Surrogate-model predictions

With ML-predicted r²SCAN+rVV10, we obtain for F-43m BN(100) on Fm-3m TbN(100) an interface separation energy of 4.76 J/m^2.
With ML-predicted r²SCAN+rVV10, we obtain for Im-3m K(100) on P63/mmc Os(0001) an interface separation energy of 1.15 J/m^2.
With ML-predicted r²SCAN+rVV10, we obtain for Pnnm Bi2O2S(110) on I4/mmm Bi2O2Se(101) an interface separation energy of 1.26 J/m^2.
With ML-predicted r²SCAN+rVV10, we obtain for Fm-3m ScSe(100) on I41/amd TaBO4(110) (remark: this method failed a lab check: work of separation) an interface separation energy of 1.17 J/m^2.
Calculations on the Al-terminated LiAlO$_2$(101)–Nb(110) interface with ML-predicted r²SCAN+rVV10 (remark: this method failed a lab check: a work of adhesion's change between two substrates) yield a work of interfacial separation per unit area of 2.07 J/m^2.
With ML-predicted r²SCAN+rVV10, we obtain for the Rh$_2$S$_3$(100) [Pbcn]/SrSe(100) [Fm$\bar{3}$m] interface an interface separation energy of 1.12 J/m^2.
Calculations on P4/mmm NbRu(110) on Pnnm CaCl2(110) with ML-predicted r²SCAN+rVV10 (remark: this method failed a lab check: work of separation) yield an interface separation energy of 0.76 J/m^2.
With ML-predicted r²SCAN+rVV10, we obtain for the VH$_2$(111) [Fm$\bar{3}$m]/CdUO$_4$(010) [Cmmm] interface (remark: this method failed a lab check: work of separation) an interface separation energy of 1.02 J/m^2.